Within ML-hybrid DFT (HSE06), a substitutional Al impurity at the Mg site (Al(Mg)) in MgGeSb2 [I-42d] (remark: further charges may be stable) is found to have a charge-state transition level (0/−1) referenced to the VBM of 1.02 eV.
Within ML-r2SCAN+rVV10 with HSE06 band edges, O on S's site in HfS3 [P21/m] (remark: further charges may be stable) is found to have a charge-state transition level (0/−1) referenced to the VBM of 1.94 eV.
Within ML-DD-RSH-CAM, a substitutional O impurity at the P site (O(P)) in gallium phosphide (GaP) [P6_3mc] (remark: further charges may be stable) is found to have a charge-state transition level (0/−1) referenced to the VBM of 1.47 eV.
Co vacancy in CoSO3 [C2/m] was studied in ML-r2SCAN+rVV10 with HSE06 band edges (remark: further charges may be stable), where its charge-state transition level (0/−1) referenced to the VBM equals 1.64 eV.
Within ML-r2SCAN with HSE06 band edges, a substitutional La impurity at the S site (La(S)) in RbPt2S3 (rubidium platinum sulfide) [R-3m] (remark: further charges may be stable) is found to have a charge-state transition level (0/−1) referenced to the VBM of 1.58 eV.
A substitutional Be impurity at the Al site (Be(Al)) in aluminum nitride (AlN) [P4_2/mnm] was studied in ML-hybrid DFT (HSE06) (remark: further charges may be stable), where its charge-state transition level (0/−1) referenced to the VBM equals 0.98 eV.
Within ML-hybrid DFT (HSE06), N on O's site in CaSb2O6 [P-31m] (remark: further charges may be stable) is found to have a charge-state transition level (0/−1) referenced to the VBM of 3.11 eV.
Within ML-hybrid DFT (HSE06), B on O's site in CdZnO2 [Pna21] (remark: further charges may be stable) is found to have a charge-state transition level (0/−1) referenced to the VBM of 1.92 eV.
Au on In's site in InSb [F-43m] was studied in ML-hybrid DFT (HSE06) (remark: further charges may be stable), where its charge-state transition level (0/−1) referenced to the VBM equals 0.13 eV.
Within ML-DD-RSH-CAM, H in an interstitial position (H(i)) in copper bismuth oxide (Bi2CuO4) [P-1] (remark: further charges may be stable) is found to have a charge-state transition level (0/−1) referenced to the VBM of 3.14 eV.
Within ML-r2SCAN+rVV10 with HSE06 band edges, H in an interstitial position (H(i)) in BaLi2GeSe4 [I222] (remark: further charges may be stable) is found to have a charge-state transition level (0/−1) referenced to the VBM of 1.42 eV.
Pd on Nb's site in Nb2Pd3S8 [Pbam] was studied in ML-hybrid DFT (HSE06) (remark: further charges may be stable), where its charge-state transition level (0/−1) referenced to the VBM equals 0.86 eV.
A substitutional Ta impurity at the In site (Ta(In)) in InSbO3 [P2_1] was studied in ML-r2SCAN+rVV10 with HSE06 band edges (remark: further charges may be stable), where its charge-state transition level (0/−1) referenced to the VBM equals 3.17 eV.
A substitutional Al impurity at the Si site (Al(Si)) in ruthenium sesquisilicide (Ru2Si3) [Pbcn] was studied in ML-r2SCAN with HSE06 band edges (remark: further charges may be stable), where its charge-state transition level (0/−1) referenced to the VBM equals 0.00 eV.
Within ML-hybrid DFT (HSE06), antisite Be on the S sublattice (Be(S)) in MgBeS2 (magnesium beryllium sulfide) [P3m1] (remark: further charges may be stable) is found to have a charge-state transition level (0/−1) referenced to the VBM of 3.45 eV.
Within ML-hybrid DFT (HSE06), C on O's site in GeSi3O8 [P3221] (remark: further charges may be stable) is found to have a charge-state transition level (0/−1) referenced to the VBM of 4.73 eV.
Within ML-r2SCAN with HSE06 band edges, a substitutional Li impurity at the Sr site (Li(Sr)) in Ga2SrSiS4 [Pc] (remark: further charges may be stable) is found to have a charge-state transition level (0/−1) referenced to the VBM of 0.41 eV.
Within ML-hybrid DFT (HSE06), N on O's site in CaWO4 [I41/a] (remark: further charges may be stable) is found to have a charge-state transition level (0/−1) referenced to the VBM of 2.31 eV.
A substitutional N impurity at the O site (N(O)) in SrAl6Zn2O12 (strontium aluminum zinc oxide) [P2_1/c] was studied in ML-hybrid DFT (HSE06) (remark: further charges may be stable), where its charge-state transition level (0/−1) referenced to the VBM equals 2.09 eV.
Within ML-r2SCAN with HSE06 band edges, Ge on Ga's site in Ga8SbAs7 [F-43m] (remark: further charges may be stable) is found to have a charge-state transition level (0/−1) referenced to the VBM of 1.18 eV.
Within ML-r2SCAN with HSE06 band edges, antisite Ca on the Ge sublattice (Ca(Ge)) in Ba9CaZn3Ge7O27 [Pnma] (remark: further charges may be stable) is found to have a charge-state transition level (0/−1) referenced to the VBM of 1.53 eV.
An O self-interstitial (O(i)) in MgTiSiBi12O23 [I23] was studied in ML-DD-RSH-CAM (remark: further charges may be stable), where its charge-state transition level (0/−1) referenced to the VBM equals 2.06 eV.
Within ML-hybrid DFT (HSE06), the Mg vacancy (V(Mg)) in Sr3MgSnO6 (strontium magnesium tin oxide) [R-3c] (remark: further charges may be stable) is found to have a charge-state transition level (0/−1) referenced to the VBM of 1.19 eV.
Within ML-DD-RSH-CAM, antisite S on the Cr sublattice (S(Cr)) in cadmium chromium sulfide (CdCr2S4) [Fd-3m] (remark: further charges may be stable) is found to have a charge-state transition level (0/−1) referenced to the VBM of 1.75 eV.
A substitutional Ca impurity at the Ga site (Ca(Ga)) in ordered Ga0.2Al0.8Sb [Imm2] was studied in ML-DD-RSH-CAM (remark: further charges may be stable), where its charge-state transition level (0/−1) referenced to the VBM equals 0.05 eV.
Within ML-r2SCAN with HSE06 band edges, Al on Rh's site in Na2Rh2GeS6 [C2/m] (remark: further charges may be stable) is found to have a charge-state transition level (0/−1) referenced to the VBM of 2.14 eV.
Within ML-r2SCAN with HSE06 band edges, antisite Al on the Sr sublattice (Al(Sr)) in strontium aluminate (SrAl2O4) [Cmcm] (remark: further charges may be stable) is found to have a charge-state transition level (0/−1) referenced to the VBM of 4.96 eV.
Within ML-r2SCAN+rVV10 with HSE06 band edges, Li on Cd's site in Cd4TeSe3 [R3m] (remark: further charges may be stable) is found to have a charge-state transition level (0/−1) referenced to the VBM of 0.07 eV.
A substitutional W impurity at the Ta site (W(Ta)) in copper tantalum telluride (Cu3TaTe4) [P-43m] was studied in ML-hybrid DFT (HSE06) (remark: further charges may be stable), where its charge-state transition level (0/−1) referenced to the VBM equals 1.56 eV.
Within ML-hybrid DFT (HSE06), a substitutional N impurity at the O site (N(O)) in SNAS (Sr3Al3NbSi2O14) (remark: further charges may be stable) is found to have a charge-state transition level (0/−1) referenced to the VBM of 2.31 eV.
The Bi vacancy (V(Bi)) in Li2Dy2SiBi2Te9 [Ibam] was studied in ML-hybrid DFT (HSE06) (remark: further charges may be stable; 4f levels left out), where its charge-state transition level (0/−1) referenced to the VBM equals 0.24 eV.